Estimates for ideal, clean interfaces

Task: estimate the estimated r2SCAN+rVV10 result for Im-3m Li(100) on I41md TaP(101).
Answer: ideal work of separation (W_sep) 2.59 J/m2